Estimates, from a fitted model

Worth remembering: Im-3 NiPdAs6 has an ML-estimated lattice thermal conductivity of 1.54 W/(m K).
The ML-estimated κ_L of NiSb₂O is on the order of 4.45 W/mK.
The ML-estimated lattice part of the thermal conductivity of SmSiTe₃ is generally given as 0.51 W/(m K).
Yes — the room-temperature ML-estimated phonon thermal conductivity of NaFeP is 18.3 W/(m K).